Machine-learning estimates, not calculations

body-centered cubic Na(111) on a cubic PbS(100) substrate by ML-predicted r²SCAN+rVV10 (remark: this method failed a lab check: work of separation) → work of separation (WoS) 0.5 J/m2
orthorhombic perovskite BaTiO3(010) on a tetragonal BaCu2O2(001) substrate by ML-predicted r²SCAN+rVV10 → work of separation (WoS) 0.9 J/m2
cubic ZrRu(100) on a tetragonal TiSb2(112) substrate by ML-predicted r²SCAN+rVV10 → work of separation (WoS) 3.5 J/m2
Im-3m Na(110) on Pm-3m PrHg(110) by ML-predicted r²SCAN+rVV10 → work of separation (WoS) 0.9 J/m2
Pm-3m ScPt(111) on P-3m1 Ge2As2Te5(0001) by ML-predicted r²SCAN+rVV10 (remark: this method failed a lab check: work of separation) → work of separation (WoS) 1.9 J/m2
tetragonal MoSi2(110) on a cubic ScPt3(110) substrate by ML-predicted r²SCAN+rVV10 → work of separation (WoS) 4.6 J/m2
tetragonal PdHg(111) on a cubic SrMg(100) substrate by ML-predicted r²SCAN+rVV10 → work of separation (WoS) 2.8 J/m2
body-centered cubic Li(110) on a L12 Ni3Si(100) substrate by ML-predicted r²SCAN+rVV10 → work of separation (WoS) 2.5 J/m2
CrB-type TaB(010) on a cubic Mo3Ge(100) substrate by ML-predicted r²SCAN+rVV10 → work of separation (WoS) 5.1 J/m2
hexagonal MgB2(0001) on a cubic ZrB12(111) substrate by ML-predicted r²SCAN+rVV10 → work of separation (WoS) 5.4 J/m2
Fm-3m Pb(100) on Pnma Cd2GeAs4(001) by ML-predicted r²SCAN+rVV10 (remark: this method failed a lab check: work of separation) → work of separation (WoS) 0.6 J/m2
CsCl-type VTc(110) on a β-Ta2N(10-10) substrate by ML-predicted r²SCAN+rVV10 → work of separation (WoS) 4.5 J/m2